Surrogate-model predictions

Compound  Method  Remark  Work of interfacial separation [J/m²]
Ti2GaC (0001) with a Ti2GaN (10-11) overlayer  estimated r2SCAN+rVV10  -  4.06
Bi2O2Te (101) with a Pr2O2Te (101) overlayer  estimated r2SCAN+rVV10  -  1.29
CuGaTe2 (110) with a Pd2Si (11-21) overlayer  estimated r2SCAN+rVV10  this method failed a lab check: work of separation  1.16
Ge2As2Te5 (0001) with a Ca (111) overlayer  estimated r2SCAN+rVV10  this method failed a lab check: work of separation  2.37
CuAl2 (101) with a WN (0001) overlayer  estimated r2SCAN+rVV10  -  4.48
Fm-3m Na2S(110) on Pnma LaInO3(100)  estimated r2SCAN+rVV10  -  0.83
Ba3Nb2O8 (01-12) with a VN (100) overlayer  estimated r2SCAN+rVV10  this method failed a lab check: work of separation  0.65
RbSmSe2 (10-14) with a CoSi (110) overlayer  estimated r2SCAN+rVV10  this method failed a lab check: work of separation  0.78
Ir (110) with a NdPt2 (100) overlayer  estimated r2SCAN+rVV10  -  4.46
RbHoS2 (10-14) with a SrAgP (10-10) overlayer  estimated r2SCAN+rVV10  -  0.7
Co2FeGa (100) with a V2AlC (0001) overlayer  estimated r2SCAN+rVV10  -  5.21
LiO (0001) with a SiGe (110) overlayer  estimated r2SCAN+rVV10  -  0.73
Pm-3n V3Sb(111) on Fm-3m Cu(111)  estimated r2SCAN+rVV10  -  3.24
Ar (100) with a Pd (100) overlayer  estimated r2SCAN+rVV10  this method failed a lab check: work of separation  0.2
I4/mmm TiGa3(101) on Pm-3m AuZn(110)  estimated r2SCAN+rVV10  -  2.42
Pm-3m Sr3SnO(100) on Pm-3m Ni3Si(110)  estimated r2SCAN+rVV10  -  2.51